Estimates, from a fitted model

# ML-estimated bulk modulus [gigapascals]
Li0.75Ag0.25InS2 is 51
MgCr2Se4 is 74
NdAlH6 is 61
VAsO is 140
As8Te [Pca2_1] is 37
Tl1.98Rb0.02O3 is 150
Ir0.97Co0.03O2 is 300
Cu2Pt3S [P4_132] is 180
Cd2Si [Fm-3m] is 63
TiTaZr [Im-3m] is 110
PrGeAu is 90
InTe4Bi2 is 36
Sr2MgO2Cu2Se2 is 72
ZrCoAs is 170
CI3 is 9
Li3HS2O8 is 32
TaOsCd is 170
Sm2Hf2O7 is 180
Ta0.9W0.1 is 210
BaLiSi is 32
Sr2CaTl2(CuO4)2 is 120
HoHO2 [Pmn2_1] is 110
PBrO is 11
Rb1.8K0.2TeBr6 is 15